Surrogate-model predictions

Compound & Case & Method & Remark & Result \\
\hline
monoclinic HfO2 & Ca_Hf-Ca_Hf associate & ML-estimated DFT-HSE06 & shallow levels aren't counted & charge-state transition level (+1/0) referenced to the VBM 0.34 eV \\
4H-SiC & Pd_C-Si_C associate & estimated DFT-HSE06 & shallow levels aren't counted & charge-state transition level (+2/+1) referenced to the VBM 0.77 eV \\